Estimates, from a fitted model

# ML-estimated energy of formation [eV/atom]; ML-estimated volume per atom [Å^3]; ML-estimated thermal conductivity [W/(m K)]; ML-estimated highest phonon frequency [THz]
Ca6Ge2NF: -1.34 22.1 1.41 12.3
Sr3Si4: -0.47 26.4 4.26 12.4
LiZnF3 (Pnma): -2.86 10.20 3.08 16.8
NaLi2Nb2PF18: -3.11 13.73 1.29 24.7
Mg(BF4)F (P4/n): -3.44 11.87 4.44 33.2
ScH3O3: -2.08 8.86 4.90 116
K2ZnO2: -1.60 17.80 2.47 17.1
Rb2W2O7: -2.31 15.44 1.45 28.7
Li2PSe3: -0.86 20.8 1.64 14.7
NbPt: -0.62 15.90 45.8 6.21
LiGaH4: -0.14 11.98 3.40 57.0
RbAg7Te2Se2: -0.30 24.5 0.200 5.93
SbPtCl9: -0.70 26.8 1.19 12.4
Cs3Nb5O14: -2.78 16.28 1.45 27.8
Si3As4: -0.12 22.0 9.1 13.6
ZrIrSe4: -0.91 22.1 5.7 7.82